# Surrogate-model predictions for real and hypothetical materials (not simulated directly)

| formula | functional | remark | static relative permittivity ε_r |
|---|---|---|---|
| amorphous Hf39Si23Co20P18 oxide | ML-r2SCAN | a learned potential made the glass | 9.6 |
| (SnO2)0.76(ZnO)0.19(HfO2)0.05 glass | ML-r2SCAN | a learned potential made the glass | 14.9 |
| (HfO2)0.741(Al2O3)0.235(ZrO2)0.025 glass | ML-r2SCAN | a learned potential made the glass | 15.6 |
| (ZrO2)0.87(Bi2O3)0.13 glass | ML-r2SCAN | a learned potential made the glass | 25.3 |
| Sb42S58 glass (at.%) | ML-r2SCAN | a learned potential made the glass | 19.7 |
| (SiO2)0.582(La2O3)0.266(TiO2)0.152 glass | ML-r2SCAN | a learned potential made the glass | 14.2 |
| Si0.83Y0.17O0.84N0.72 glass | ML-r2SCAN | a learned potential made the glass | 8.6 |
| amorphous W75Sb25 oxide | ML-r2SCAN | a learned potential made the glass | 12.3 |